Learned estimates of DFT results for known or invented materials (not simulated directly):

O8H18B12 [P-1]; ML-r2SCAN+rVV10 shifted to the HSE06 gap; Abbe value 51
alpha-Gd2Si2O7; ML-r2SCAN shifted to the HSE06 gap; Abbe value 72